# Learned estimates of DFT results for materials that may not exist

| crystal | functional | remark | φBn [eV] |
|---|---|---|---|
| film of TaC (100) on RbBr (100) | ML-r2SCAN+rVV10 with HSE06 band edges | this method failed a lab check | 1.57 |
| P-3m1 PtSe2(0001) on 4H SiC(11-20) | ML-r2SCAN+rVV10 with HSE06 band edges | this method failed a lab check | 1.84 |
| I4/mmm In(001) on F-43m InP(100) | ML-r2SCAN+rVV10 with HSE06 band edges | this method failed a lab check | 0.45 |
| film of WP₂ (010) on InF₃ (101̄4) | ML-r2SCAN+rVV10 with HSE06 band edges | this method failed a lab check | 1.16 |
| film of TiAl (101) on CaAl₄O₇ (110), coincidence cell 2 | ML-r2SCAN+rVV10 with HSE06 band edges | this method failed a lab check | 1.56 |
| film of Co₂MnSn (110) on Si₂N₂O (010) | ML-r2SCAN+rVV10 with HSE06 band edges | this method failed a lab check | 4.21 |
| film of ScAl₃ (110) on TiO₂ (100) [P4₂/mnm] | ML-r2SCAN+rVV10 with HSE06 band edges | this method failed a lab check | 0.48 |
| film of Pd₂B (101) on hexagonal MoTe₂ (0001) | ML-r2SCAN+rVV10 with HSE06 band edges | this method failed a lab check | 0.46 |
| film of Ti₃Ge (100) on BeSiN₂ (010) | ML-r2SCAN+rVV10 with HSE06 band edges | this method failed a lab check | 2.98 |
| film of Ta₂Te₃ (201̄) on c-BN (111)B, coincidence cell 3 | ML-r2SCAN+rVV10 with HSE06 band edges | this method failed a lab check | 4.33 |
| film of NiAl (110) on NaCl (100), coincidence cell 3 | ML-r2SCAN+rVV10 with HSE06 band edges | this method failed a lab check | 3.32 |
| P63/mmc MnSb(10-11) on P-3m1 Ba5Nb4O15(0001) | ML-r2SCAN+rVV10 with HSE06 band edges | this method failed a lab check | 0.27 |
| film of TiN (100) on Ba₃In₂O₆ (001) | ML-r2SCAN+rVV10 with HSE06 band edges | this method failed a lab check | -0.49 |
| film of Ni₂Si (101) on MgAl₂C₂ (0001) | ML-r2SCAN+rVV10 with HSE06 band edges | this method failed a lab check | 1.78 |
| I41/amd YSi2(101) on R-3c InF3(0001) | ML-r2SCAN+rVV10 with HSE06 band edges | this method failed a lab check | 0.26 |
| film of Fe (111) on cubic Na₃Sb (100) | ML-r2SCAN+rVV10 with HSE06 band edges | this method failed a lab check | -0.05 |
| film of W₂B (101) on Dy₂O₃ (110) | ML-r2SCAN+rVV10 with HSE06 band edges | this method failed a lab check; 4f levels left out | 1.52 |
| film of InBi (001) on PrOCl (001) | ML-r2SCAN+rVV10 with HSE06 band edges | this method failed a lab check; 4f levels left out | 2.36 |
| film of AuSn₄ (010) on CaTiO₃ (001) | ML-r2SCAN+rVV10 with HSE06 band edges | this method failed a lab check | 0.30 |
| I4/mcm W5Si3(100) on Cmcm Ta3N5(110) | ML-r2SCAN+rVV10 with HSE06 band edges | this method failed a lab check | 0.26 |
| film of Ag (111) on YPtSb (110) | ML-r2SCAN+rVV10 with HSE06 band edges | this method failed a lab check | 0.70 |
| film of Ta₂Se (001) on SnS₂ (0001) | ML-r2SCAN+rVV10 with HSE06 band edges | this method failed a lab check | 0.13 |
| film of Ni (111) on Ba₂OTe (001) | ML-r2SCAN+rVV10 with HSE06 band edges | this method failed a lab check | 0.24 |
| film of Zr (101̄0) on Na₂Se (111) | ML-r2SCAN+rVV10 with HSE06 band edges | this method failed a lab check | 0.07 |